Q: What does ML-r2SCAN with HSE06 band edges give for iron replacing calcium in orthorhombic CaAl4S7 (#31) (remark: further charges may be stable)?
A: The charge-state transition level (0/−1) referenced to the VBM is 3.3 eV.